Calculated results with some random noise added

Q: What does approximate HSE06 give for a Zn_Si-O_i pair in silicon-I?
A: The association energy for Zn_Si (q = -2) + O_i (q = 0) → (Zn_Si-O_i) (q = -2) (positive if bound) is -0.51 eV.

Task: estimate the approximate HSE06 result for C on O's site next to interstitial Cu in α-quartz SiO2 (P3221).
Answer: association energy for C_O (q = +1) + Cu_i (q = +1) → (C_O-Cu_i) (q = +2) (positive if bound) 0.29 eV

Task: estimate the approximate HSE06 result for Ge on Si's site next to Ti on Si's site in 4H-SiC (P63mc).
Answer: association energy for Ge_Si (q = 0) + Ti_Si (q = 0) → (Ge_Si-Ti_Si) (q = 0) (positive if bound) 0.32 eV

Q: What does approximate HSE06 give for a F_O-Sr_Hf pair in m-hafnia?
A: The association energy for E_F at midgap (positive if bound) is 0.82 eV.

Task: estimate the approximate HSE06 result for La on Zr's site next to interstitial F in monoclinic ZrO2 (P21/c) (remark: La_Zr–F_i(+1) can rearrange into a lower defect; the host may rearrange around La_Zr–F_i(+1); a lower state of La_Zr–F_i(+1) may be missing; F_i(+1) can rearrange into a lower defect; F_i can rearrange into a lower defect).
Answer: association energy for La_Zr (q = 0) + F_i (q = +1) → (La_Zr-F_i) (q = +1) (positive if bound) 2.71 eV

Q: What does approximate HSE06 give for a C_O-Li_i pair in beta-gallium(III) oxide?
A: The association energy for C_O (q = -2) + Li_i (q = +1) → (C_O-Li_i) (q = -1) (positive if bound) is 0.81 eV.

Q: What does approximate HSE06 give for a Mg_Si-O_i pair in beta-silicon nitride (P6_3/m) (remark: Mg_Si–O_i(+1) can rearrange into a lower defect; Mg_Si–O_i can rearrange into a lower defect)?
A: The association energy for Mg_Si (q = 0) + O_i (q = +1) → (Mg_Si-O_i) (q = +1) (positive if bound) is 1.7 eV.

Q: What does approximate HSE06 give for a Be_Al-Si_Al pair in wurtzite aluminum nitride (P6_3mc)?
A: The association energy for Be_Al (q = 0) + Si_Al (q = +1) → (Be_Al-Si_Al) (q = +1) (positive if bound) is -0.09 eV.

Q: What does approximate HSE06 give for a Sc_Hf-Vac_O pair in ordered Hf0.5Zr0.5O2 (Pc) (ordered alloy phase)?
A: The association energy for Sc_Hf (q = 0) + Vac_O (q = +2) → (Sc_Hf-Vac_O) (q = +2) (positive if bound) is 0.88 eV.

Task: estimate the approximate HSE06 result for Re on Mo's site next to a vacancy of Mo in 2H-MoS2 (P63/mmc) (remark: the donor level of Re_Mo is probably too deep; v_Mo(-3) may not be converged).
Answer: association energy for E_F at the CBM (positive if bound) 0.74 eV

Task: estimate the approximate HSE06 result for a F_O-Mg_In pair in bixbyite indium(III) oxide (Ia-3).
Answer: association energy for F_O (q = +1) + Mg_In (q = 0) → (F_O-Mg_In) (q = +1) (positive if bound) 0.55 eV

Task: estimate the approximate HSE06 result for B on Ga's site next to Mg on Ga's site in zinc-blende GaAs (F-43m).
Answer: association energy for neutral pair from neutral constituents (positive if bound) -0.54 eV